Learned estimates of DFT results for real and hypothetical materials

When Ba₂ClF₆P (P1̄) is calculated with ML-r²SCAN and r²SCAN+rVV10, the reflectance in the transparent region below the gap is 0.0552.
When AgBaO₄P (P2₁/c) is calculated with ML-r²SCAN and HSE06, the reflectance in the transparent region below the gap is 0.073.
When MgMo₂O₈Y (I4̄) is calculated with ML-HSE, the reflectance in the transparent region below the gap is 0.124.
When Na3Gd2Ag3B4O12 (P21) is calculated with ML-HSE, the reflectance in the transparent region below the gap is 0.077.
When C₁₆O₄₈ReTi₇ (P1̄) is calculated with ML-HSE, the reflectance in the transparent region below the gap is 0.083.
We ran ML-HSE on Bi₂Mg₃O₁₂V₂Zn (P1) and found that its reflectance in the transparent region below the gap is 0.108.
When LiAgS (Cmme) is calculated with ML-HSE, the reflectance in the transparent region below the gap is 0.150.
We ran ML-HSE on F₁₆La₂MoNi₂ (C2/c) and found that its reflectance in the transparent region below the gap is 0.0464.